# Learned estimates of DFT results for possibly hypothetical materials

Compound; Functional; Remark; Result
KTaO3/AgNbO3 interface grown on Ba0.5Pb0.5Ti0.25Ge0.75O3(001); an ML model of a dielectric-dependent hybrid+SOC; this method failed a lab check; conduction band step from KTaO3 to AgNbO3 -0.60 eV
PbZr0.5Hf0.5O3/KNb0.5Sb0.5O3 interface grown on SrSn0.5Ti0.5O3(001); an ML model of a dielectric-dependent hybrid+SOC; this method failed a lab check; conduction band step from PbZr0.5Hf0.5O3 to KNb0.5Sb0.5O3 0.02 eV